Crystal & Functional & Remark & Mass per unit volume [g/cm^3] \\
\hline
a-Al$_{0.34}$Ge$_{0.28}$La$_{0.24}$Zr$_{0.14}$O$_{1.71}$ & ML-r2SCAN+rVV10 & a learned potential made the glass & 4.73 \\